Surrogate-model predictions

Crystal	Method	Remark	Ideal work of separation (W<sub>sep</sub>) [J/m^2]
Ca(001)/LaAlO<sub>3</sub>(11−20) (rhombohedral perovskite type) stack	estimated r2SCAN+rVV10	this method failed a lab check: a work of adhesion's change between two substrates	1.11